Machine-learning estimates, not calculations

ML-r2SCAN+rVV10 predicts that P42/mnm TaO2(100) on Pm-3n V3Sb(110) has an ideal work of separation of 3.1 J/m^2. ML-r2SCAN+rVV10 predicts that a cubic SiGe (110)/cubic Ar (100) junction has an ideal work of separation of 0.1 J/m^2. ML-r2SCAN+rVV10 gives a Cu3Au-type HfIr$_3$ (100)/face-centered cubic Pd (111) junction an ideal work of separation of 5.1 J/m^2. ML-r2SCAN+rVV10 gives a hexagonal Ru (0001)/tetragonal ZrS (001) junction an ideal work of separation of 2.4 J/m^2.